Within ML-r²SCAN+rVV10 and r²SCAN, Sr2BiInSe5 (Cmc21) is found to have a (k_t²)_max of 0.6 %.